The following values are all machine-learning estimates of the named functional's results, rather than calculations or measurements. Some random noise has been added.

Surrogate DFT-HSE06 predicts the complex binding energy for neutral pair from neutral constituents (positive means attraction) for a silver substitutional complexed with the cobalt interstitial (Ag_{Si}–Co_{i}) in diamond cubic silicon (#227) to be 1.5 eV.
For Al on the Si site adjacent to a Cu interstitial defect (Al_{Si}–Cu_{i}) in zinc-blende SiGe (compositionally ordered alloy), surrogate DFT-HSE06 gives the binding energy (positive if they attract) (between neutral defects) as about 1.4 eV.
If surrogate DFT-HSE06 is used for the vanadium interstitial added to a vacancy whose nearest neighbours include three N in Ge (germanium), the resulting interstitial trapping energy (energy before capture minus energy after, neutral charge states throughout) is about 3.8 eV.
According to surrogate DFT-HSE06, the interstitial binding energy (relative to the existing neutral cluster and a distant neutral interstitial, positive if bound) for a single C4V defect in germanium (Ge) after capturing the Cu_i defect equals about 3.1 eV.
Surrogate DFT-HSE06 | diamond cubic elemental silicon containing one Ta atom in an interstitial position attached to the vacancy-centred Ge2V cluster | interstitial trapping energy (energy before capture minus energy after, neutral charge states throughout) | about 3.1 eV
